Ga2Ge2O7 in P2_1/c, monoclinic, Ge-site Co (CoGe) | ML-r2SCAN with HSE06 band edges (remark: further charges may be stable) | acceptor level (-/0) above Ev: 2.5 eV
η-carbide CFe6Mo6, neutral Mo vacancy (VMo), Mo-rich | ML-r2SCAN | defect formation energy: 2.5 eV
amorphous W53B37Ti10 oxynitride with 50% N | ML-r2SCAN (remark: a learned potential made the glass) | ε(0): 14
F8Pu2Rb in C2/m, monoclinic | ML-r2SCAN+U | estimated Eg: 0.0 eV
interface of ZnSe1−xTex (x = 0.625) with Cd0.8125Mg0.1875S0.4375Se0.5625, pseudomorphic on InP(001) | ML-HSE06 + SOC (remark: this method failed a lab check) | valence band step from Cd0.8125Mg0.1875S0.4375Se0.5625 to ZnSe0.375Te0.625: 1.0 eV
InMgO4V in R3, rhombohedral | ML-r2SCAN+U | average electron effective mass: 6 m_e
CrB-type TaB(010)/trigonal Ge2Sb2Te5(0001) | ML-r2SCAN+rVV10 with HSE06 band edges (remark: this method failed a lab check) | Schottky barrier height for electrons: 0.0 eV
CrO6PtY(0001) surface in P-31c, trigonal | ML-r2SCAN | surface energy σ: 1.0 J m⁻²
a-SiO1.45N0.36 in contact with InAlAs2 | ML-r2SCAN with hybrid band edges (remark: a learned potential made the glass; this method failed a lab check) | conduction band offset (CBO, Si1O1.45N0.36 minus InAlAs2): 3.1 eV
TiS/AlN(0001) interface | ML-r2SCAN | interfacial energy: 1.5 J m⁻²
dilithium sulfide in Pn-3m, cubic | ML-HSE06 | estimated Eg: 4.4 eV
NaPbAlF6 in P-31c | ML-r2SCAN+rVV10 | bulk modulus K: 63 GPa